Formula; Symmetry; System; Theory; Remark; Result
6H-SiC(000-1)/Re interface; -; -; ML-r2SCAN with HSE06 band edges; this method failed a lab check; barrier height Φ_Bn 1.0 eV
SiGe (Ge content 43.75%)/SiGe (Ge content 40.625%) heterostructure, coherently strained to (001)-oriented Si; -; -; ML-HSE06 + SOC; this method failed a lab check; ΔE_c (Si0.59375Ge0.40625 relative to Si0.5625Ge0.4375) 0.0 eV
amorphous As26Ga19Si13Se38Te4; -; -; ML-DFT-HSE06; a learned potential made the glass; predicted bandgap without tail states 2.1 eV
Zn3NiO4; Pmn21; -; ML-r2SCAN+U; without LO-TO splitting; ω_max(Γ) 565 1/cm
Lu2Cr2Ti4O11; P-1; -; ML-r2SCAN+U; -; predicted energy gap 0.9 eV
monolayer MoS2 on Ta(110); -; -; ML-r2SCAN+rVV10 with HSE06 band edges; this method failed a lab check; barrier height Φ_Bn 0.9 eV
dysprosium gallium garnet (Dy3Ga5O12); -; -; ML-DFT-r2SCAN; -; hole effective mass m_p* 6 m_0
Sr3CuVN3; P63/m; (0001) surface; ML-DFT-r2SCAN; -; workfunction 2.9 eV
C3S2F10; #52; absolute temperature 300 K; ML-DFT-r2SCAN; -; phonon thermal conductivity of the isotopically pure crystal 0.7 W m-1 K-1
amorphous Sb11As11Te63Se15; -; -; an ML model of a learned potential; -; density (d) 5.6 g/cm3
amorphous Al77Hf23 oxynitride with 60% N; -; -; ML-r2SCAN+rVV10; a learned potential made the glass; Young's modulus E 188 GPa
LiPbSb; P4/nmm; -; ML-r2SCAN+rVV10; -; conduction-band effective mass 0.18 m_0